Values estimated by a neural network for materials that may not exist (not first-principles results).

Compound  Space group  Theory  Debye sound velocity vD [km s⁻¹]
PtPd3NiCo  F-43m, no. 216  ML-DFT-r2SCAN  2.7
GaCuLa2  Fm-3m, no. 225  ML-DFT-r2SCAN  1.9